Estimated by a model fitted to DFT

* GaAs(100) (F-43m) on a ZnGa2O4(100) (Fd-3m) substrate: surrogate r2SCAN+rVV10 work of separation 2.24 J/m²
* K2Te(111) (Fm-3m) on a GaPO4(0001) (P3_121) substrate: surrogate r2SCAN+rVV10 work of separation 1.25 J/m²
* Ga(111) (Cmce) on a TiH2(101) (I4/mmm) substrate: surrogate r2SCAN+rVV10 work of separation 1.59 J/m²
* TaRu(110) (P4/mmm) on a BaNb4O6(100) (P4/mmm) substrate: surrogate r2SCAN+rVV10 work of separation 3.8 J/m²
* ZnSb(100) (Pbca) on a MoO3(100) (Pnma) substrate: surrogate r2SCAN+rVV10 work of separation 0.37 J/m²
* P63mc MoN(10-10) on F-43m ZnSe(110): surrogate r2SCAN+rVV10 (remark: this method failed a lab check: work of separation) work of separation 1.6 J/m²
* P63/mmc NiSb(10-10) on I4/mmm Sr3Ti2O7(001): surrogate r2SCAN+rVV10 (remark: this method failed a lab check: work of separation) work of separation 0.65 J/m²
* Nb3B4(001) (Immm) on a TiRe(100) (Pm-3m) substrate: surrogate r2SCAN+rVV10 work of separation 5.36 J/m²